These calculated values have been blurred a little, so none is exact

approximate HSE06 predicts that the H interstitial neighboring Ta replacing Hf (H(i)–Ta(Hf)) in monoclinic hafnium oxide (P21/c) has a binding energy (positive if they attract) (Ta_Hf(+1) + H_i(-1) → Ta_Hf–H_i(0)) of 0.55 eV.